Properties predicted by machine learning for known or invented materials

Calculations on Ba2LiHf3TcN8 in P21/m with ML-r²SCAN yield an electron effective mass m* of 0.94 mₑ.
Calculations on Pa2GeO6 in P21/m with ML-r2SCAN+rVV10 yield an electron effective mass m* of 14.5 mₑ.
Calculations on Sn3B3O7Cl in Pna21 with ML-r²SCAN yield an electron effective mass m* of 1.57 mₑ.
With ML-r2SCAN+rVV10, we obtain for NaKBr2 in R-3m an electron effective mass m* of 0.35 mₑ.
Calculations on Fr3RbSr3CaI12 in P4/mbm with ML-r2SCAN+rVV10 yield an electron effective mass m* of 0.46 mₑ.
Calculations on Zn3CdTe3As4S9 in P1 with ML-r2SCAN+rVV10 yield an electron effective mass m* of 0.83 mₑ.
With ML-r2SCAN+rVV10, we obtain for Ge14H15Cl2N3Zn in P-1 an electron effective mass m* of 0.94 mₑ.
With ML-r2SCAN+rVV10, we obtain for RbAgUS3 in Cc an electron effective mass m* of 6.5 mₑ.
With ML-r2SCAN+U, we obtain for CaMnSi2O6 in P21/c an electron effective mass m* of 0.48 mₑ.
With ML-r2SCAN+rVV10, we obtain for BaY2Se3O in P3m1 an electron effective mass m* of 0.57 mₑ.
Calculations on BaWO3F2 in Pm with ML-r²SCAN yield an electron effective mass m* of 2.40 mₑ.
With ML-r²SCAN, we obtain for Ra2BaNb2O8 in P2 an electron effective mass m* of 1.50 mₑ.
Calculations on RbXeF7 in P213 with ML-r²SCAN yield an electron effective mass m* of 11.8 mₑ.
Calculations on LaPuO2I2 in P4mm with ML-r2SCAN+rVV10 yield an electron effective mass m* of 9.3 mₑ.
Calculations on K3RbP2O10 in I-4m2 with ML-r²SCAN yield an electron effective mass m* of 9.4 mₑ.
With ML-r²SCAN, we obtain for Li2Gd4Bi8O19 in C2 an electron effective mass m* of 0.67 mₑ.
With ML-r2SCAN+U, we obtain for Rb3Co2Cl3F6 in C2 an electron effective mass m* of 36 mₑ.
With ML-r2SCAN+rVV10, we obtain for AgBiSe2 in Pnma an electron effective mass m* of 0.37 mₑ.
Calculations on BaEuF4 in P21/m with ML-r²SCAN yield an electron effective mass m* of 0.57 mₑ.
With ML-r²SCAN, we obtain for Ca3Mn2TiSi2As6O20 in P-3c1 an electron effective mass m* of 14.4 mₑ.
Calculations on CdZn2CrN4 in I-4 with ML-r²SCAN yield an electron effective mass m* of 0.86 mₑ.
With ML-r2SCAN+U, we obtain for SrCuGaTeO6 in Cc an electron effective mass m* of 0.50 mₑ.
With ML-r²SCAN, we obtain for CaBa2BeN4 in Pmn21 an electron effective mass m* of 1.17 mₑ.
With ML-r²SCAN, we obtain for Ce6MnSi2S14 in P3 an electron effective mass m* of 13.5 mₑ.
Calculations on CuZnO2 in Cmmm with ML-r2SCAN+U yield an electron effective mass m* of 1.29 mₑ.
Calculations on CsKB8O12F2 in P321 with ML-r²SCAN yield an electron effective mass m* of 0.62 mₑ.
With ML-r²SCAN, we obtain for K4Y3InCl8F8 in P212121 an electron effective mass m* of 1.71 mₑ.
With ML-r2SCAN+rVV10, we obtain for Na2YPuS4 in P2/m an electron effective mass m* of 10.3 mₑ.
Calculations on Mn2GeO6 in P-31m with ML-r²SCAN yield an electron effective mass m* of 1.28 mₑ.
With ML-r²SCAN, we obtain for RbAlF4 in P4/mmm an electron effective mass m* of 0.54 mₑ.
With ML-r²SCAN, we obtain for Cs8(N3)7(OH) in Pmm2 an electron effective mass m* of 2.9 mₑ.
With ML-r2SCAN+rVV10, we obtain for RbSb2S4 in P-1 an electron effective mass m* of 0.57 mₑ.